Predictions of a model fitted to DFT (not simulated directly):

compound; method; remark; ideal work of separation [J/m^2]
P6_3cm YInO3(10-10) covered by P4/nmm PbClF(001); ML-r²SCAN+rVV10; this method failed a lab check; 0.79
Fm-3m NaBr(110) covered by Pm-3m NbO(100); ML-r²SCAN+rVV10; this method failed a lab check; 0.65
Ia-3 In2O3(100) covered by R-3m Sr2NI(10-11); ML-r²SCAN+rVV10; this method failed a lab check; 1.41
P4/nmm PbBrF(001) on I-42d ZnSiAs2(100), fit 3; ML-r²SCAN+rVV10; this method failed a lab check; 0.27
I4/mmm SrO2(001) covered by Cmcm ScGe2(010); ML-r²SCAN+rVV10; this method failed a lab check; 4.91
P6/mmm HfB2(10-11) covered by Pm-3n Nb3Pt(110); ML-r²SCAN+rVV10; this method failed a lab check; 4.44
Fm-3m NaCl(110) covered by Pnnm Bi2O2S(021); ML-r²SCAN+rVV10; this method failed a lab check; 0.46
Fm-3m Co(100) on Fm-3m SrS(100); ML-r²SCAN+rVV10; this method failed a lab check; 1.03
I-42m NiSi3P4(101) covered by I4/mmm WSi2(110); ML-r²SCAN+rVV10; this method failed a lab check; 2.24
P2_1/c La2Si2O7(011) covered by F-43m GaP(110), coincidence cell 2; ML-r²SCAN+rVV10; this method failed a lab check; 0.74
P6_3/mmc Mo2GaC(0001) covered by P6_3/mmc Hf(0001); ML-r²SCAN+rVV10; this method failed a lab check; 5.24
Fm-3m Cu(111) covered by Pm-3m MgPd(111); ML-r²SCAN+rVV10; this method failed a lab check; 2.84